Rough figures, taken from calculations and perturbed at random.

The table lists the approximate PBE0 transition level above valence band (0/-2) for a vacant Si site in sinoite (Si2N2O) (remark: the host may rearrange around v_Si(-2); v_Si can rearrange into a lower defect) as 2.6 eV.
With the approximate PBE0 functional, the transition level above valence band (-5/-7) for a W–vacancy defect pair (W_Hf–Va_Hf) in Hf1 O4 Zr1 (Pc, no. 7, an ordered alloy) (remark: W_Hf–v_Hf(-5) may not be converged; some electrons of W_Hf–v_Hf(-7) may be the host's own; W_Hf–v_Hf(-7) may not be converged; W_Hf–v_Hf can rearrange into a lower defect; a level of W_Hf–v_Hf may be missing) works out to about 5.51 eV.
The approximate HSE06 result for the transition level above valence band (+1/0) of a Ga–vacancy defect pair (Ga_Al–Va_Al) in θ-Al2O3 (C2/m, no. 12) is 1.0 eV.
The value we adopt for the approximate PBE0 transition level above valence band (+1/0) of a vacancy–H defect pair (Va_Ge–H_i) in argutite (GeO2) (remark: the host may rearrange around v_Ge–H_i(+1); the host may rearrange around v_Ge–H_i(0); v_Ge–H_i can rearrange into a lower defect) is 1.6 eV.
Approximate PBE0 | Si on Hf's site next to W on Hf's site in HfZrO4 (Pc, an ordered alloy) | transition level above valence band (+1/0) | about 3.8 eV
The table lists the approximate r2SCAN transition level above valence band (0/-1) for an In–N defect pair (In_Si–N_Si) in diamond cubic Si (Fd-3m, no. 227) (remark: at or just beyond a band edge in HSE06) as 0.95 eV.
The predicted transition level above valence band (0/-1) for a Hf–O defect pair (Hf_Al–O_N) in wurtzite AlN (P63mc, no. 186), using approximate PBE0, is about 5.6 eV.
When a B–C defect pair (B_Si–C_O) in alpha-quartz SiO2 is treated with approximate PBE0, the transition level above valence band (0/-1) is about 5.4 eV.
